Estimated by a model fitted to DFT

According to ML-estimated r2SCAN+rVV10, Im-3m Fe(110) on P4/mbm V3B2(110) has a work of interfacial separation of 5.4 J m⁻².
At the ML-estimated r2SCAN+rVV10 level, the Fm$\bar{3}$m Al(111)/Fm$\bar{3}$m Co$_2$FeSi(110) interface shows a work of interfacial separation of 3.4 J m⁻².
According to ML-estimated r2SCAN+rVV10, the P6$_3$/mmc Lu(10$\bar{1}$0)/P2$_1$3 ZrOS(100) interface (remark: this method failed a lab check: work of separation) has a work of interfacial separation of 3.4 J m⁻².
At the ML-estimated r2SCAN+rVV10 level, the Fm$\bar{3}$m HfB$_{12}$(111)/Fm$\bar{3}$m CeO$_2$(111) interface (remark: this method failed a lab check: work of separation) shows a work of interfacial separation of 2.3 J m⁻².
According to ML-estimated r2SCAN+rVV10, the Pnna GeAsSe(001)/4H SiC(11$\bar{2}$0) interface has a work of interfacial separation of 1 J m⁻².
According to ML-estimated r2SCAN+rVV10, the Pm$\bar{3}$m RuAl(100)/Fm$\bar{3}$m Rb$_2$SnCl$_6$(111) interface (remark: this method failed a lab check: work of separation) has a work of interfacial separation of 1.4 J m⁻².
At the ML-estimated r2SCAN+rVV10 level, PdSi(111) with a Na(110) overlayer (remark: this method has passed no lab check, and failed one on pairs that react) shows a work of separation (WoS) of 1.4 J m⁻².
At the ML-estimated r2SCAN+rVV10 level, Pnma CoB(110) on Pm-3m BaMoO3(100) shows a work of interfacial separation of 2.4 J m⁻².